ML estimates for possibly hypothetical materials

When Sc5Cu2Bi [I-42m, tetragonal] is calculated with ML-r2SCAN, the bulk modulus B_0 is 73 GPa.
We ran ML-r2SCAN on melt-quenched amorphous Y-Sc-La-Zr-O-N (cation ratio Y:Sc:La:Zr = 49:29:12:10, N/(N+O) = 0.35) (remark: a learned potential made the glass) and found that its ε(0) is 22.8.
When monolayer GeS on CoSi2(111) is calculated with ML-r2SCAN+rVV10 with HSE06 band edges (remark: this method failed a lab check), the φ_Bn is 1.29 eV.
We ran ML-HSE06+SOC on InP/MgS0.625Se0.1875Te0.1875 on InP(001) (remark: this method failed a lab check) and found that its valence band offset E_v(InP) − E_v(MgS0.625Se0.1875Te0.1875) is 0.85 eV.
We ran ML-HSE06 on molybdenum incorporated on the tantalum sublattice (Mo_Ta) in Cu6TaVSe8 [F-43m, cubic] (remark: further charges may be stable) and found that its trap level E_t − E_v (+/0) is 0.93 eV.
When I4/mmm Ba2ZrO4(110) on P63/mmc MoSe2(0001) is calculated with ML-r2SCAN+rVV10 with HSE06 band edges, the valence band offset E_v(Ba2ZrO4) − E_v(MoSe2) is -1.10 eV.
We ran ML-r2SCAN+rVV10 with HSE06 band edges on cubic KMgF3(100) on tetragonal Ba2ZrO4(110) and found that its valence band offset E_v(KMgF3) − E_v(Ba2ZrO4) is -3.60 eV.
When Ba3Al3P5 [C2/c, monoclinic] is calculated with ML-r2SCAN, the average LTC at 300 K excluding isotope scattering, from r2SCAN Boltzmann transport calculations is 1.55 W m-1 K-1.
We ran ML-r2SCAN on HfSn on amorphous HfO2 (remark: a learned potential made the glass) and found that its work of separation with slabs frozen at the interface geometry is 1.85 J m⁻².
When MgCuPt3O8 [R-3m, rhombohedral] is calculated with ML-r2SCAN+U, the bulk modulus B_0 is 98 GPa.
We ran ML-r2SCAN+rVV10 with HSE06 band edges on 1L-WSe2 on a VTe2 electrode (remark: this method failed a lab check) and found that its φ_Bn is 1.30 eV.
We ran ML-r2SCAN on a neutral nitrogen vacancy defect (Vac_N) in MgTi4N5 [I4/m, tetragonal] (at the N-rich extreme) and found that its ΔE_f is 3.31 eV.